Estimates, from a fitted model

Columns: ML-estimated highest phonon frequency [cm⁻¹]; ML-estimated formation enthalpy [eV/atom]; ML-estimated atomic volume [Å³/atom]
C2/c Sr2MoSe5: 316 -1.27 27.3
Ag1 C2 N1: 2433 0.53 15.09
MnPSe₁.₁₁S₁.₈₉: 577 -0.63 21.8
Br1 La6 N3 O4: 625 -2.83 19.00
TaSn₀.₃Ru₀.₇As: 294 -0.46 16.60
Fd-3m SnSi7: 507 0.00 21.5
Cs2NaAuCl6: 329 -1.51 29.5
Fd-3m Si0.8Ga0.2: 491 0.01 19.71
Os0.2Co0.8O2: 800 -1.21 9.80
Eu1 Pd1 Si1: 311 -0.88 21.8
C1 Gd3 Sn1: 322 -0.74 24.1
Bi1 O8 S2 V1: 1225 -1.65 12.97
Br1 F1 Sn1 (No. 62): 336 -1.59 24.3
Cs1 La1 O8 W2: 928 -2.68 15.29
HoAlS3O9: 1146 -2.22 13.77
O12 Pr2 S3: 1248 -2.41 13.61
Gd₀.₉Re₀.₁Si₃: 425 -0.45 17.77
Ag2Tl3GaO8: 616 -0.86 13.45
Nb1 Nd2 Te4: 201 -1.27 29.3
Si₀.₂₅Ge₀.₇₅P₂: 500 -0.16 18.67
titanium triselenide (TiSe₃): 347 -1.01 21.3
SrSc2Gd2S7: 361 -2.29 22.1
CaMg₀.₉Fe₀.₁SiO₄: 965 -3.27 12.44
Bi5 Dy9 O5: 363 -2.24 22.9